These calculated values have been blurred a little, so none is exact.

Our approximate hybrid DFT (HSE06) estimate of the E_b for neutral pair from neutral constituents (positive if bound) for a nearest-neighbor V_{Zr}–Ge_{Zr} pair in baddeleyite (zirconium oxide) (remark: the host may rearrange around Ge_Zr–v_Zr(0); the host may rearrange around v_Zr(0); v_Zr can rearrange into a lower defect) is 1.23 eV.
When a nearest-neighbor Hᵢ–Hᵢ pair in aluminium nitride (AlN) is treated with approximate hybrid DFT (HSE06), the E_b for neutral pair from neutral constituents (positive if bound) is 3.12 eV.
Approximate hybrid DFT (HSE06) puts the E_b for neutral pair from neutral constituents (positive if bound) for a nearest-neighbor V_{N}–B_{Ga} pair in gallium mononitride (GaN) at about 0.8 eV.
The approximate hybrid DFT (HSE06) value of the E_b for neutral pair from neutral constituents (positive if bound) for a nearest-neighbor Ga_{As}–C_{As} pair in gallium monoarsenide (GaAs) is about 1.3 eV.
Turning to a nearest-neighbor Na_{Zn}–Cu_{Zn} pair in zinc monoxide (ZnO) (remark: a level of Na_Zn may be missing), the approximate hybrid DFT (HSE06) E_b for neutral pair from neutral constituents (positive if bound) amounts to 0.78 eV.
The approximate hybrid DFT (HSE06) prediction for the E_b for neutral pair from neutral constituents (positive if bound) of a nearest-neighbor V_{Si}–Al_{Si} pair in elemental silicon (Si) is about 1.8 eV.
For Mo on In's site next to N on O's site in bixbyite In2O3 (Ia-3), approximate hybrid DFT (HSE06) gives the E_b for neutral pair from neutral constituents (positive if bound) as 1.5 eV.
Approximate hybrid DFT (HSE06) | a nearest-neighbor Mg_{Al}–Ga_{Al} pair in α-aluminium oxide (R3̄c) | E_b for neutral pair from neutral constituents (positive if bound) | -0.08 eV
The approximate hybrid DFT (HSE06) value of the E_b for neutral pair from neutral constituents (positive if bound) for Re on Mo's site next to interstitial H in 2H-MoS2 (P63/mmc) (remark: the donor level of Re_Mo is probably too deep) is about 0.7 eV.
Question: For Mg on Zn's site next to Na on Zn's site in wurtzite ZnO (P63mc) (remark: a level of Mg_Zn–Na_Zn(0) may be missing; a level of Na_Zn may be missing), what is the E_b for neutral pair from neutral constituents (positive if bound) in approximate hybrid DFT (HSE06)? Answer: about 0.14 eV.
For the E_b for neutral pair from neutral constituents (positive if bound) for W on Hf's site next to Zr on Hf's site in monoclinic HfO2 (P21/c), the approximate hybrid DFT (HSE06) value is -0.18 eV.
For a system consisting of a nearest-neighbor Oᵢ–Cl_{C} pair in 4H-carborundum, the approximate hybrid DFT (HSE06) E_b for neutral pair from neutral constituents (positive if bound) is 2.66 eV.
Entry for Ge on Ga's site next to P on N's site in wurtzite GaN (P63mc): approximate hybrid DFT (HSE06) E_b for neutral pair from neutral constituents (positive if bound) = 0.4 eV.
